Estimates, from a fitted model

Columns: ML-estimated c-axis length [Å]; ML-estimated heat of formation [eV/at.]; ML-estimated Debye temperature [K]; ML-estimated incompressibility [GPa]; ML-estimated Young modulus [GPa]
In$_{1.376}$Ga$_{0.344}$As$_{0.26}$S$_3$ (P-3m1) is 10.99 -0.67 240 40.9 51
Mo$_3$KBr$_3$Cl$_4$ (P31c) is 12.11 -1.15 141 15.0 18
PtSbSr (P-6m2) is 5.98 -0.99 206 69 76
ZrIrS (P-62c) is 5.42 -1.19 315 184 210
CuMnBa$_2$SO$_3$ (P4/nmm) is 13.84 -2.21 317 84 100
V$_2$TmBiSe$_8$ (I4$_1$/amd) is 12.72 -0.81 188 42.1 46
Na$_2$Al$_{1.95}$Fe$_{0.05}$B$_2$O$_7$ (P-31c) is 12.70 -2.86 518 68 80
Fe$_{0.44}$Cr$_{1.56}$O$_3$ (R-3c) is 14.38 -2.22 645 213 260
Tl$_6$OI$_4$ (P4/mnc) is 9.25 -0.63 92.4 17.0 19
Y2Co11.28Cd0.72P7 (P-6) is 3.471 -0.75 474 181 240
ZnCaCO$_3$F$_2$ (P6$_3$/m) is 9.05 -2.58 426 75 90
Sr$_2$Cu$_{1.98}$Mo$_{1.9}$W$_{0.1}$CoO$_2$ (I4/mmm) is 14.80 -0.98 279 102 130
K$_{0.59}$Na$_{0.41}$TaO$_3$ (R3c) is 10.77 -2.90 503 176 260
VW$_{0.75}$Mo$_{0.25}$O$_5$ (P4/n) is 4.983 -2.26 354 33.6 80
Fe2BNb3O12 (P63/m) is 5.91 -2.52 491 143 150
TmAgN2 (P4/nmm) is 8.53 -0.77 337 139 180
NiTi$_2$P$_2$ (P6$_3$/mmc) is 10.96 -1.16 562 165 240
PbSrNa$_2$S$_4$ (R3c) is 10.94 -1.22 220 30.3 39
K2NiAs2O7 (P-421m) is 7.94 -1.73 335 47.7 55
Ag0.99Au0.01CrSe2 (R3m) is 21.58 -0.53 171 58 58
Rh$_3$Tm$_2$K$_3$O$_9$ (R-3c) is 13.75 -2.10 393 125 160
PrAl₀.₁Si₁.₉ (I4₁/amd, #141) is 14.35 -0.68 358 84 110
TmGe₂Pd₂ (I4/mmm, #139) is 9.88 -0.79 259 124 100
In0.68Sn0.32Te4Pb2 (R-3m) is 26.85 -0.34 149 31.8 43
CaClI (P4/nmm) is 10.22 -2.31 169 16.5 23
Mg0.86Li0.14 (P63/mmc) is 6.83 -0.04 410 32.6 47
Rb3As2Cl9 (P63/mmc) is 9.54 -1.43 178 14.2 20
H₄C₆BrIO (I4₁/a, No. 88) is 8.56 -0.04 184 10.2 13
NdSb$_{0.54}$Te$_{1.46}$ (P4/nmm) is 10.46 -1.38 216 60 79
Sr2BaCu2(BiO4)2 (I4/mmm) is 17.02 -1.94 319 78 120
Ba0.7Eu0.3Ge3Pt (I4mm) is 11.78 -0.66 249 85 100
NaH$_3$C$_{2.7}$P$_{0.3}$N$_3$ClO$_3$ (P6$_3$/mmc) is 10.21 -0.85 314 17.3 25